- CdSiP2 in I-42d, P on Si's site: ML-r2SCAN with HSE06 band edges (remark: further charges may be stable) acceptor ionization energy (0/1-) 1.88 eV
- YF3 in P-3c1, Ga on Y's site: ML-HSE06 (remark: further charges may be stable) acceptor ionization energy (0/1-) 6.79 eV
- YScSe3 in C2/m, monoclinic, Mg-on-Y substitution: ML-r2SCAN+rVV10 with HSE06 band edges (remark: further charges may be stable) acceptor ionization energy (0/1-) 0.01 eV
- ScBiSe3 in R3m, rhombohedral, N-on-Se substitution: ML-r2SCAN+rVV10 with HSE06 band edges (remark: further charges may be stable) acceptor ionization energy (0/1-) 0.00 eV
- NiCuScS3 in Cm, monoclinic, Cu-site vacancy: ML-r2SCAN with HSE06 band edges (remark: further charges may be stable) acceptor ionization energy (0/1-) 0.06 eV
- Li3CuAl2O4F2 in R-3m, rhombohedral, Cu-site vacancy: ML-HSE06 (remark: further charges may be stable) acceptor ionization energy (0/1-) 0.47 eV
- Rb3GePSe7 in P-1, triclinic, N-on-Se substitution: ML-r2SCAN+rVV10 with HSE06 band edges (remark: further charges may be stable) acceptor ionization energy (0/1-) 1.00 eV
- NiZnSi2O6 in C2/c, monoclinic, Nb-on-Ni substitution: ML-HSE06 (remark: further charges may be stable) acceptor ionization energy (0/1-) 4.96 eV
- YAgMgF6 in P42nm, tetragonal, Zr-on-Y substitution: ML-r2SCAN with HSE06 band edges (remark: further charges may be stable) acceptor ionization energy (0/1-) 4.59 eV
- PdGeS3 in C2/m, monoclinic, Ga-on-Ge substitution: ML-r2SCAN+rVV10 with HSE06 band edges (remark: further charges may be stable) acceptor ionization energy (0/1-) 0.41 eV
- Ta2O5 in C2/c, monoclinic, Ta-site vacancy: ML-r2SCAN with HSE06 band edges (remark: further charges may be stable) acceptor ionization energy (0/1-) 1.72 eV
- KCdBr3 in P63/mmc, hexagonal, Se-on-Br substitution: ML-DD-RSH-CAM (remark: further charges may be stable) acceptor ionization energy (0/1-) 2.76 eV